Output of a DFT surrogate for real and hypothetical materials.

With ML-r²SCAN+U, we obtain for Mg₁₄BeNiO₁₆ (magnesium beryllium nickel oxide) in P4/mmm, tetragonal a hole mass of 3.8 m_e.
Calculations on MgHfS₃ (magnesium hafnium sulfide) in C2/m, monoclinic with ML-r²SCAN+rVV10 yield a hole mass of 0.88 m_e.
Calculations on CoNb2O6 in P42/mnm with ML-DFT (r2SCAN) yield a hole mass of 7.0 m_e.
With ML-DFT (r2SCAN), we obtain for SrRuTa₂O₈ (strontium ruthenium tantalum oxide) in P3̄, trigonal a hole mass of 9.1 m_e.
Calculations on RbNa₂PbF₅ (rubidium sodium lead fluoride) in P4/mmm, tetragonal with ML-DFT (r2SCAN) yield a hole mass of 2.47 m_e.
With ML-DFT (r2SCAN), we obtain for ErCuSe₂ (erbium copper selenide) in Pnma, orthorhombic a hole mass of 0.78 m_e.
With ML-r²SCAN+U+rVV10, we obtain for MnCl2·2H2O in C2/m a hole mass of 3.5 m_e.
Calculations on Y5GeN2F13 in Cc with ML-DFT (r2SCAN) yield a hole mass of 9.2 m_e.
Calculations on BeGa2GeAs4 in I-4 with ML-r²SCAN+rVV10 yield a hole mass of 0.34 m_e.
With ML-DFT (r2SCAN), we obtain for Cs4RhCI6 in R-3m a hole mass of 4.3 m_e.
With ML-DFT (r2SCAN), we obtain for indium trifluoride in P6₃/m, hexagonal a hole mass of 8.9 m_e.
Calculations on Li₁₆O₁₅S₅U₄ in I4/m, tetragonal with ML-DFT (r2SCAN) yield a hole mass of 3.5 m_e.
Calculations on CaK₂O₁₂P₄ in I4̄, tetragonal with ML-DFT (r2SCAN) yield a hole mass of 16.7 m_e.
Calculations on CaMgOTe in P1, triclinic with ML-DFT (r2SCAN) yield a hole mass of 0.83 m_e.
With ML-r²SCAN+U, we obtain for Sr₂NpMoS₆ (strontium neptunium molybdenum sulfide) in P2₁/c, monoclinic a hole mass of 2.42 m_e.
Calculations on Mn₃Nb₆O₁₁ (manganese niobium oxide) in P3̄m1, trigonal with ML-r²SCAN+U yield a hole mass of 2.68 m_e.
Calculations on Rb₂MoF₈ (rubidium molybdenum fluoride) in Pnma, orthorhombic with ML-r²SCAN+rVV10 yield a hole mass of 19.1 m_e.
Calculations on Li6CoOF6 in C2/m with ML-r²SCAN+U yield a hole mass of 11.5 m_e.
With ML-DFT (r2SCAN), we obtain for CsNa₂ZnH₅ (cesium sodium zinc hydride) in Immm, orthorhombic a hole mass of 1.11 m_e.
Calculations on C₂MnNaO₆ in P1̄, triclinic with ML-r²SCAN+U yield a hole mass of 8.2 m_e.
With ML-r²SCAN, averaged at 300 K, over all directions, we obtain for Mg2CdV2O8 in Cmce a mean hole mass of 3.09 mₑ.
With ML-HSE06 with spin-orbit coupling where it matters, averaged at 300 K, over all directions, we obtain for diarsenic pentaselenide in P1̄, triclinic (carriers: holes) a mean hole mass in HSE06 of 1.40 mₑ.
With ML-DFT (r2SCAN), we obtain for KBaInTe₂ (potassium barium indium telluride) in R3m, rhombohedral a hole mass of 1.17 m_e.
With ML-r²SCAN+U, we obtain for As₆CFeMg₆O₂₄ in C2, monoclinic a hole mass of 37 m_e.